Learned estimates of DFT results for possibly hypothetical materials (not first-principles results).

When BaMg7Ag5 (space group #44) is calculated with ML-r2SCAN, the heat of formation is -0.15 eV/atom. When the thallium hexachloroplatinate (110)/c-BN(110) heterointerface is calculated with ML-r²SCAN+rVV10 with HSE06 band edges, the valence band lineup (Tl2PtCl6 measured from BN) is 0.19 eV. When crystalline SrAu on amorphous HfO2 is calculated with ML-r2SCAN (remark: a learned potential made the glass), the unrelaxed Wad is 2.18 J/m^2. We ran ML-r²SCAN+rVV10 on C-terminated ditungsten carbide (110) (ζ-Fe2N structure) covered by thallium(0001) (remark: this method failed a lab check) and found that its W_sep is 1.38 J/m^2. We ran ML-r²SCAN with HSE06 band edges on Hf5Si3 on O-terminated diamond(001) (remark: this method failed a lab check) and found that its electron barrier height is 2.95 eV. We ran ML-r²SCAN+rVV10 on LaNbRe7 (space group #139) and found that its predicted electronic band gap is 0.00 eV. When calcium-site tin in BaCa3Se4 (space group #123) (defect formation energy minimized over growth conditions) is calculated with ML-r²SCAN+rVV10 with HSE06 band edges (remark: further charges may be stable), the ΔHf (EF = E_VBM + Eg/2) is 0.76 eV. When C vacancy in Al4C3 (space group R-3m) is calculated with ML-HSE06 (remark: further charges may be stable), the donor level (+1/0) above Ev is 1.84 eV. When 40.7SiO2·19.8Al2O3·26.3ZnO·13.2SnO2 glass is calculated with ML-r²SCAN with HSE06's shift (remark: a learned potential made the glass; this method failed a lab check), the predicted Eg (Tauc) is 4.20 eV. We ran ML-G0W0 with spin-orbit coupling on La2MoAs3WN3 (space group #15) and found that its predicted electronic band gap is 0.74 eV. We ran ML-r²SCAN+D3 on Ge11As8Sb12Se69 glass (remark: a learned potential made the glass) and found that its predicted gap without tail states is 1.54 eV. We ran ML-r²SCAN+rVV10 and HSE06 on C10H10CoF6O5 (space group #2) and found that its static dielectric constant ε0 is 3.64.